Estimated by a model fitted to DFT

P4/nmm ZrS(001) on Immm Li2PdO2(001) / surrogate r2SCAN+rVV10 (remark: this method failed a lab check: work of separation) / interfacial work of separation: 1.16 J m⁻²
film of TbMg (111) (Pm$\bar{3}$m) on GaSe (0001) (P$\bar{6}$m2) / surrogate r2SCAN+rVV10 (remark: this method failed a lab check: work of separation) / interfacial work of separation: 1.6 J m⁻²
film of PrPt$_2$ (100) (Fd$\bar{3}$m) on TiTc (111) (Pm$\bar{3}$m) / surrogate r2SCAN+rVV10 / interfacial work of separation: 4.04 J m⁻²
film of Bi$_2$Te$_2$S (0001) (R$\bar{3}$m) on CdSnAs$_2$ (110) (I$\bar{4}$2d) / surrogate r2SCAN+rVV10 / interfacial work of separation: 0.24 J m⁻²
film of Cu (111) (Fm$\bar{3}$m) on RbHoS$_2$ (11$\bar{2}$0) (R$\bar{3}$m) / surrogate r2SCAN+rVV10 (remark: this method failed a lab check: work of separation) / interfacial work of separation: 1.07 J m⁻²
film of CuTe (001) (Pmmn) on CaI$_2$ (0001) (P$\bar{3}$m1) / surrogate r2SCAN+rVV10 (remark: this method failed a lab check: work of separation) / interfacial work of separation: 0.19 J m⁻²
film of CuAl (11$\bar{2}$) (C2/m) on SnF$_4$ (001) (I4/mmm) / surrogate r2SCAN+rVV10 (remark: this method failed a lab check: work of separation) / interfacial work of separation: 1.55 J m⁻²
film of NbO (110) (Pm$\bar{3}$m) on SnS (100) (Pnma) / surrogate r2SCAN+rVV10 (remark: this method failed a lab check: work of separation) / interfacial work of separation: 0.78 J m⁻²
film of ScPt$_3$ (100) (Pm$\bar{3}$m) on BaTiO$_3$ (100) (P4mm) / surrogate r2SCAN+rVV10 (remark: this method failed a lab check: work of separation) / interfacial work of separation: 2.52 J m⁻²
film of YOF (01$\bar{1}$2) (R$\bar{3}$m) on ZnS (111)A (F$\bar{4}$3m) / surrogate r2SCAN+rVV10 / interfacial work of separation: 0.92 J m⁻²
film of YbHg (110) (Pm$\bar{3}$m) on Ti (10$\bar{1}$1) (P6$_3$/mmc) / surrogate r2SCAN+rVV10 / interfacial work of separation: 2.59 J m⁻²
film of YCu$_5$ (0001) (P6/mmm) on Ti$_3$Al (0001) (P6$_3$/mmc) / surrogate r2SCAN+rVV10 / interfacial work of separation: 4.04 J m⁻²